Predictions of a model fitted to DFT for materials that may not exist (not first-principles results)

With ML-r2SCAN, we obtain for Co2PtSe4 (space group No. 227) a shear modulus of 31.0 GPa. Calculations on Ti2MgIn3 (space group No. 69) with ML-r2SCAN yield a shear modulus of 50 GPa. Calculations on ordered Hf1.75Ti0.25ScN (space group No. 166) with ML-r2SCAN yield a shear modulus of 75 GPa. With ML-r2SCAN, we obtain for ordered Na2MnSi0.5Ge0.5 (space group No. 139) a shear modulus of 20.1 GPa. Calculations on Ti2NbCo9 (space group No. 166) with ML-PBEsol yield a shear modulus of 119 GPa. With ML-r2SCAN, we obtain for La8AgSn2 (space group No. 12) a shear modulus of 15.6 GPa. Calculations on Sr2Rh4AlGe3 (space group No. 115) with ML-r2SCAN yield a shear modulus of 44.4 GPa. With ML-r2SCAN, we obtain for Zr2Te (space group Pnma) a shear modulus of 52 GPa. Calculations on NdZr4Ni9Rh4 (space group No. 141) with ML-r2SCAN yield a shear modulus of 70 GPa. With ML-HSE06, we obtain for FeMnAl2O6 (space group No. 146) a shear modulus of 116 GPa. With ML-r2SCAN+U, we obtain for Zn3As4O12 (space group No. 148) a shear modulus of 62 GPa. With ML-r2SCAN, we obtain for NbW2Mo (space group No. 71) a shear modulus of 124 GPa. With ML-r2SCAN, we obtain for TiAt2 (space group P-3m1) a shear modulus of 7.0 GPa. With ML-r2SCAN+rVV10, we obtain for ThSc2In2Te5Se (space group No. 11) a shear modulus of 19.5 GPa. Calculations on Ca2Pd2Ag (space group No. 71) with ML-r2SCAN yield a shear modulus of 25.6 GPa. With ML-r2SCAN, we obtain for Ti3Nb5Cu3Bi4O26 (space group No. 8) a shear modulus of 48.8 GPa. With ML-r2SCAN, we obtain for Ga4Si (space group No. 88) a shear modulus of 14.5 GPa. Calculations on Bi7Ta3O18 (space group No. 12) with ML-r2SCAN yield a shear modulus of 52 GPa. With ML-r2SCAN+rVV10, we obtain for GeNd2O5 (space group Cmc21) a shear modulus of 57 GPa. Calculations on Nb5Ge (space group Cmmm) with ML-r2SCAN yield a shear modulus of 51 GPa. Calculations on Y4SiSeS2 (space group No. 10) with ML-r2SCAN yield a shear modulus of 54 GPa. With ML-r2SCAN, we obtain for Gd15NbZnIn12Pt7 (space group No. 36) a shear modulus of 34.8 GPa. With ML-r2SCAN+rVV10, we obtain for CsCu3Se2 (space group No. 162) a shear modulus of 10.8 GPa. Calculations on Zn6Mn5Ge3N14 (space group No. 143) with ML-r2SCAN yield a shear modulus of 65 GPa.